Properties predicted by machine learning for possibly hypothetical materials:

Within ML-r2SCAN with hybrid band edges, amorphous Ta0.6Al0.4O2.1/single-layer MoSe2 (remark: a learned potential made the glass; this method failed a lab check) is found to have a conduction band discontinuity (Ta0.6Al0.4O2.1 relative to MoSe2) of 1.05 eV. Within ML-r2SCAN with hybrid band edges, amorphous GaSmO3/InAs (remark: a learned potential made the glass; this method failed a lab check; 4f levels left out) is found to have a conduction band discontinuity (GaSmO3 relative to InAs) of 2.50 eV. Within ML-r2SCAN with hybrid band edges, amorphous Si0.7B0.3O1.59N0.18/GaN (remark: a learned potential made the glass; this method failed a lab check) is found to have a conduction band discontinuity (Si0.7B0.3O1.59N0.18 relative to GaN) of 4.14 eV. amorphous Dy0.8Si0.2O1.6 on GaN was studied in ML-r2SCAN with hybrid band edges (remark: a learned potential made the glass; this method failed a lab check; 4f levels left out), where its conduction band discontinuity (Dy0.8Si0.2O1.6 relative to GaN) equals 1.95 eV. amorphous Be0.5Lu0.5O0.76N0.33/GaN was studied in ML-r2SCAN with hybrid band edges (remark: a learned potential made the glass; this method failed a lab check), where its conduction band discontinuity (Be0.5Lu0.5O0.76N0.33 relative to GaN) equals 1.40 eV. Within ML-r2SCAN with hybrid band edges, amorphous Er0.7Hf0.3O1.65/SiGe3 (remark: a learned potential made the glass; this method failed a lab check; 4f levels left out) is found to have a conduction band discontinuity (Er0.7Hf0.3O1.65 relative to SiGe3) of 2.40 eV. amorphous GaScO3/single-layer MoS2 was studied in ML-r2SCAN with hybrid band edges (remark: a learned potential made the glass; this method failed a lab check), where its conduction band discontinuity (GaScO3 relative to MoS2) equals 1.72 eV. amorphous Er0.7Zr0.3O1.65 on InGaAs2 was studied in ML-r2SCAN with hybrid band edges (remark: a learned potential made the glass; this method failed a lab check; 4f levels left out), where its conduction band discontinuity (Er0.7Zr0.3O1.65 relative to InGaAs2) equals 2.68 eV. Within ML-r2SCAN with hybrid band edges, amorphous Zr0.8Ga0.2O1.63N0.18 on monolayer MoTe2 (remark: a learned potential made the glass; this method failed a lab check) is found to have a conduction band discontinuity (Zr0.8Ga0.2O1.63N0.18 relative to MoTe2) of 1.23 eV. amorphous AlPrO3/GaN was studied in ML-r2SCAN with hybrid band edges (remark: a learned potential made the glass; this method failed a lab check; 4f levels left out), where its conduction band discontinuity (AlPrO3 relative to GaN) equals 1.96 eV. amorphous Y0.8Fe0.2O1.5/GaN was studied in ML-r2SCAN with hybrid band edges (remark: a learned potential made the glass; this method failed a lab check), where its conduction band discontinuity (Y0.8Fe0.2O1.5 relative to GaN) equals 1.39 eV. Within ML-r2SCAN with hybrid band edges, amorphous In0.6Si0.4O1.46N0.16/GaN (remark: a learned potential made the glass; this method failed a lab check) is found to have a conduction band discontinuity (In0.6Si0.4O1.46N0.16 relative to GaN) of -0.22 eV. Within ML-r2SCAN with hybrid band edges, amorphous Ge0.7Ti0.3O2 on GaN (remark: a learned potential made the glass; this method failed a lab check) is found to have a conduction band discontinuity (Ge0.7Ti0.3O2 relative to GaN) of 1.35 eV. Within ML-r2SCAN with hybrid band edges, amorphous Zn0.9Al0.1O1.05/GaP (remark: a learned potential made the glass; this method failed a lab check) is found to have a conduction band discontinuity (Zn0.9Al0.1O1.05 relative to GaP) of -0.74 eV. amorphous B0.9Sc0.1O1.5/4H-SiC was studied in ML-r2SCAN with hybrid band edges (remark: a learned potential made the glass; this method failed a lab check), where its conduction band discontinuity (B0.9Sc0.1O1.5 relative to 4H-SiC) equals 3.27 eV. amorphous Sc0.6Sr0.4O0.79N0.34/SiGe was studied in ML-r2SCAN with hybrid band edges (remark: a learned potential made the glass; this method failed a lab check), where its conduction band discontinuity (Sc0.6Sr0.4O0.79N0.34 relative to SiGe) equals 1.39 eV. amorphous Be0.6Ti0.4O1.4/Ge7Sn was studied in ML-r2SCAN with hybrid band edges (remark: a learned potential made the glass; this method failed a lab check), where its conduction band discontinuity (Be0.6Ti0.4O1.4 relative to Ge7Sn) equals 2.02 eV. amorphous Al0.7Tm0.3O1.09N0.27 on InAs was studied in ML-r2SCAN with hybrid band edges (remark: a learned potential made the glass; this method failed a lab check; 4f levels left out), where its conduction band discontinuity (Al0.7Tm0.3O1.09N0.27 relative to InAs) equals 3.16 eV. Within ML-r2SCAN with hybrid band edges, amorphous Sn0.6Al0.4S1.8/single-layer WSe2 (remark: a learned potential made the glass; this method failed a lab check) is found to have a conduction band discontinuity (Sn0.6Al0.4S1.8 relative to WSe2) of 0.10 eV. Within ML-r2SCAN with hybrid band edges, amorphous Si0.7Hf0.3O2/GaN (remark: a learned potential made the glass; this method failed a lab check) is found to have a conduction band discontinuity (Si0.7Hf0.3O2 relative to GaN) of 3.46 eV. amorphous Tm0.8Ge0.2O1.6 on SiGe was studied in ML-r2SCAN with hybrid band edges (remark: a learned potential made the glass; this method failed a lab check; 4f levels left out), where its conduction band discontinuity (Tm0.8Ge0.2O1.6 relative to SiGe) equals 1.91 eV. Within ML-r2SCAN with hybrid band edges, amorphous Si0.8La0.2O0.76N0.76/GaN (remark: a learned potential made the glass; this method failed a lab check) is found to have a conduction band discontinuity (Si0.8La0.2O0.76N0.76 relative to GaN) of 2.48 eV. amorphous Y0.6B0.4O1.5/GaN was studied in ML-r2SCAN with hybrid band edges (remark: a learned potential made the glass; this method failed a lab check), where its conduction band discontinuity (Y0.6B0.4O1.5 relative to GaN) equals 2.41 eV. amorphous Ta0.9Er0.1O2.4/Si was studied in ML-r2SCAN with hybrid band edges (remark: a learned potential made the glass; this method failed a lab check; 4f levels left out), where its conduction band discontinuity (Ta0.9Er0.1O2.4 relative to Si) equals 0.68 eV.